Surrogate-model predictions

{"compound": "monoclinic As₂Te₃(001) on tetragonal CuGaS₂(110)", "method": "ML-predicted r2SCAN+rVV10", "work of separation [J m-2]": 0.34}
{"compound": "hexagonal Mg(0001) on tetragonal Ni₂B(211)", "method": "ML-predicted r2SCAN+rVV10", "work of separation [J m-2]": 2.89}
{"compound": "orthorhombic CrB(010) on α2-Ti₃Al(101̄0)", "method": "ML-predicted r2SCAN+rVV10", "work of separation [J m-2]": 5.36}
{"compound": "hexagonal Be(101̄1) on fcc Rh(110)", "method": "ML-predicted r2SCAN+rVV10", "work of separation [J m-2]": 5.24}
{"compound": "tetragonal TiAl(110) on tetragonal Ba₂SnO₄(001)", "method": "ML-predicted r2SCAN+rVV10", "remark": "this method failed a lab check: work of separation", "work of separation [J m-2]": 1.56}
{"compound": "I-4 Ni3P(100) on Pm-3m NbO(100)", "method": "ML-predicted r2SCAN+rVV10", "work of separation [J m-2]": 4.17}
{"compound": "hexagonal Ta₂AlC(0001) on cubic LaRh₂(100)", "method": "ML-predicted r2SCAN+rVV10", "work of separation [J m-2]": 4.5}
{"compound": "tetragonal YB₄(100) on CsCl-type NdCd(110)", "method": "ML-predicted r2SCAN+rVV10", "work of separation [J m-2]": 2.52}
{"compound": "cubic TaN(100) on δ-ZnCl₂(100)", "method": "ML-predicted r2SCAN+rVV10", "remark": "this method failed a lab check: work of separation", "work of separation [J m-2]": 1.07}
{"compound": "tetragonal MnGa(001) on c-BN(110)", "method": "ML-predicted r2SCAN+rVV10", "remark": "this method failed a lab check: work of separation", "work of separation [J m-2]": 2.26}
{"compound": "F-43m NiMnSb(100) on I-43d Y2C3(100)", "method": "ML-predicted r2SCAN+rVV10", "work of separation [J m-2]": 2.39}
{"compound": "Cmcm YGe3(021) on P4/mmm TaRu(111)", "method": "ML-predicted r2SCAN+rVV10", "work of separation [J m-2]": 3.61}